CuSe$_{2}$/In$_{2}$AsP(110) contact / ML-r2SCAN with HSE06 band edges (remark: this method failed a lab check) / hole barrier: 0.72 eV